These calculated values have been blurred a little, so none is exact.

The interface separation energy that approximate r2SCAN+rVV10 assigns to the Sr-terminated strontium molybdate(IV) (001)/zinc(0001) interface is about 0.74 J m⁻².
Checked the approximate r2SCAN meta-GGA upper limit of the migration energy for three-dimensional diffusion for H migration by the interstitial mechanism in YF3 (Pnma, orthorhombic, charge +1) and got about 0.45 eV.
If you need the Eb (neutral defects, positive if bound) for Li on Ga's site next to Sn on Ga's site in wurtzite GaN (P63mc), approximate HSE06 hybrid DFT gives 3.27 eV.
Here the hole injection barrier for the vanadium dihydride–gallium arsenide (001) interface (remark: this method failed its lab check) is given by approximate r2SCAN with HSE06 band edges as 0.59 eV.
Result for Al on Ga's site next to interstitial O in β-Ga2O3 (C2/m), approximate HSE06 hybrid DFT level, Eb (Al_Ga^× + O_i′′ → (Al_Ga–O_i)′′, positive if bound): about -0.10 eV.
For Si substituting for Ge at the interface between GaAs and the Ge(110) substrate (1.46×10¹⁴ per cm²), we find the approximate HSE06 hybrid DFT band offset shift (GaAs − Ge) to be -0.01 eV.
According to approximate HSE06 hybrid DFT, the three-dimensional migration energy for diffusion of interstitial germanium in bixbyite In2O3 (q = +4) (remark: r2SCAN's barrier changed by -0.67 eV from the smaller supercell to the larger, so it may not be converged in the cell's size) equals about 1.26 eV.
Note that the approximate r2SCAN meta-GGA segregation energy E_seg from the Si0.5Ge0.5 interior for substitutional Te on Ge or Si sites at the Si0.5Ge0.5/Si(110) interface (0.6×10¹⁴ per cm²) (remark: the alloy is an ordered stand-in) is about 0.1 eV.
For W alloyed with Mn (T = 400 K), the approximate r2SCAN meta-GGA segregation energy at the most favorable site is -0.98 eV.
Within the approximate r2SCAN meta-GGA approximation, the Gibbs energy of GB segregation for Pd alloyed with Ir (T = 400 K) takes the value about 0.0 eV.
The entry for Y in Rh at 850 K records the approximate r2SCAN meta-GGA segregation energy at the most favorable site as -1.74 eV.
